Compound	Functional	Remark	VBO (first layer relative to the second layer) [eV]
AlPSb (81.25% Sb)/GaAs heterojunction on a (110) InAs substrate	ML-HSE06+SOC	this method failed a lab check	-0.18